Estimated by a model fitted to DFT

ML-HSE06 gives the Ca_Hf–Naᵢ center in monoclinic hafnia a binding energy (positive if they attract) (Ca_Hf(0) + Na_i(+1) → Ca_Hf–Na_i(+1)) of 0.25 eV. ML-predicted r²SCAN predicts that diffusion of interstitial cobalt in zircon-type hafnium orthosilicate (I4₁/amd, no. 141) (2+ charge state) has a migration barrier of 0.54 eV.